These calculated values have been blurred a little, so none is exact

According to approximate r2SCAN, the Ca–vacancy pair moving on the Ga sublattice in zinc-blende gallium monophosphide (q=-4) (remark: The guest and the vacancy have formal charges of one sign, so they may repel, and be kept together only by the definition; The r2SCAN search in 216 sites also met a path whose top is at only about 1.9 eV) has a migration energy (Em) for three-dimensional transport of 2.14 eV.

According to approximate r2SCAN, interstitial Mo (Mo_i) diffusion in bixbyite diindium trioxide (q=+6) (remark: r2SCAN's barrier changed by -0.56 eV from the smaller supercell to the larger, so it may not be converged in the cell's size; In r2SCAN another form that isn't compact lies up to 0.7 eV below the one that the barrier counts from; The lowest form's or the saddle's largest moves, in the smaller cell and then in HSE06, add up to over 0.8 Å, so HSE06's value is less sure) has a migration energy (Em) for three-dimensional transport of 2.11 eV.

At the approximate r2SCAN level, La migration by the interstitial mechanism in LiTaO3 [R3c] (rhombohedral, charge +3) shows a barrier to migration along the (0 0 1) plane of 4.82 eV.

At the approximate HSE06 level, Ga_Si–O_i in 4H-carborundum [P63mc, #186] shows an association energy for Ga_Si[−] + O_i[+] → (Ga_Si–O_i)[0] (positive means attraction) of 1.02 eV.

According to approximate HSE06, Li on Ga's site next to Mn on Ga's site in wurtzite GaN [P63mc] has an association energy for Li_Ga[−] + Mn_Ga[0] → (Li_Ga–Mn_Ga)[−] (positive means attraction) of 1.02 eV.

According to approximate r2SCAN, the N–vacancy pair moving on the O sublattice in tetragonal tin(II) oxide (q=+1) has a barrier to migration along the (0 0 1) plane of 1.12 eV.

At the approximate HSE06 level, Be_B–V_B in cubic boron monoarsenide shows a (−/2−) thermodynamic transition level above the valence band edge of 1.2 eV.

According to approximate HSE06, B on Be's site next to Li on Be's site in wurtzite BeO [P63mc] has an association energy for B_Be[+] + Li_Be[0] → (B_Be–Li_Be)[+] (positive means attraction) of -0.08 eV.

At the approximate HSE06 level, C_Al–C_O in α-aluminum(III) oxide (remark: the host may rearrange around C_Al(-3); a level of C_Al–C_O may be missing) shows an association energy for Fermi energy at the conduction band edge (positive means attraction) of 0.42 eV.

At the approximate HSE06 level, Y_Ge–H_i in quartz-type germanium(IV) oxide (remark: Y_Ge can rearrange into a lower defect) shows an association energy for neutral pair from neutral constituents (positive means attraction) of 5.6 eV.

At the approximate HSE06 level, Ge_Si–F_i in diamond cubic elemental silicon shows an association energy for neutral pair from neutral constituents (positive means attraction) of -0.36 eV.

According to approximate HSE06, C_S–V_Mo in molybdenite (moly disulfide) [P63/mmc, #194] (remark: C_S–v_Mo can rearrange into a lower defect) has a (0/−) thermodynamic transition level above the valence band edge of 0.97 eV.

According to approximate HSE06, La_Zr–N_O in monoclinic zirconium(IV) oxide has an association energy for La_Zr[−] + N_O[−] → (La_Zr–N_O)[2−] (positive means attraction) of -0.28 eV.

At the approximate HSE06 level, N_O–P_Si in α-quartz silicon(IV) oxide (remark: the host may rearrange around N_O–P_Si(-2)) shows a (0/2−) thermodynamic transition level above the valence band edge of 7.48 eV.

According to approximate HSE06, Mg_Hf–Ta_Hf in HfZrO4 (hafnium zirconate) [Pc, #7] (alloy in an ordered configuration) (remark: the host may rearrange around Mg_Hf–Ta_Hf(+1); the host may rearrange around Mg_Hf(0)) has an association energy for Mg_Hf[0] + Ta_Hf[+] → (Mg_Hf–Ta_Hf)[+] (positive means attraction) of 0.23 eV.

According to approximate HSE06, Sn_Ga–Zn_Ga in InGaZnO4 (indium gallium zinc oxide) [P2/m, #10] (alloy in an ordered configuration) has a (+/0) thermodynamic transition level above the valence band edge of 0.39 eV.

At the approximate HSE06 level, V_B–V_N in h-boron nitride [P63/mmc, #194] (remark: the host may rearrange around v_B–v_N(-2); v_B(-3) may not be converged; v_B can rearrange into a lower defect) shows an association energy for Fermi energy at the conduction band edge (positive means attraction) of 3.53 eV.

According to approximate HSE06, V_Sr–V_Sr in antiferrodistortive strontium titanium trioxide (remark: sensitive to the host's soft mode; the perfect host can distort, which the reference lacks; the host may rearrange around v_Sr–v_Sr(0); the host may rearrange around v_Sr(0)) has an association energy for neutral pair from neutral constituents (positive means attraction) of 0.66 eV.

At the approximate r2SCAN level, interstitial Cu (Cu_i) diffusion in rutile tin(IV) oxide (q=+1) shows a [0 0 1] migration barrier of 0.07 eV.

According to approximate r2SCAN, interstitial Mo (Mo_i) diffusion in bulk 2H-tungsten(IV) selenide (q=+1, unpaired electrons: 5) has a barrier to migration along the (0 0 1) plane of 0.63 eV.

According to approximate HSE06, Be_C–S_C in C (carbon) [Fd-3m, #227] has a (0/−) thermodynamic transition level below the conduction band edge of 0.03 eV.

According to approximate HSE06, Mg_Ga–Si_Ga in ZB gallium monoarsenide has an association energy for Mg_Ga[−] + Si_Ga[+] → (Mg_Ga–Si_Ga)[0] (positive means attraction) of 0.64 eV.

According to approximate HSE06, Cl_S–V_S in 2H-tungsten(IV) sulfide has an association energy for Cl_S[+] + V_S[0] → (Cl_S–V_S)[+] (positive means attraction) of 0.12 eV.

According to approximate HSE06, Zn migration by the interstitial mechanism in YOF [R-3m] (rhombohedral, charge +2) has a barrier to migration along the (0 0 1) plane of 2.41 eV.